Surrogate-model predictions

- tetragonal Ti2N(110) on an orthorhombic Zn2PN3(100) substrate: ML-estimated r2SCAN+rVV10 (remark: this method failed a lab check: work of separation) work of separation 2.99 J/m²
- cubic Au(111) on a tetragonal V8N(100) substrate: ML-estimated r2SCAN+rVV10 work of separation 4.2 J/m²
- cubic ZnSe(110) on a tetragonal BiOBr(001) substrate: ML-estimated r2SCAN+rVV10 work of separation 0.23 J/m²
- tetragonal TiAl3(101) on a cubic ThN(100) substrate: ML-estimated r2SCAN+rVV10 work of separation 2.33 J/m²
- cubic Co(111) on an orthorhombic AuSn4(010) substrate: ML-estimated r2SCAN+rVV10 work of separation 2.59 J/m²
- Fm-3m ZrB12(100) on P-31m BaSb2O6(10-12): ML-estimated r2SCAN+rVV10 (remark: this method failed a lab check: work of separation) work of separation 2.17 J/m²
- cubic LaS(100) on a cubic YIr2(100) substrate: ML-estimated r2SCAN+rVV10 work of separation 2.08 J/m²
- Pmn21 TaIrTe4(001) on P42/mnm TaO2(100): ML-estimated r2SCAN+rVV10 work of separation 0.28 J/m²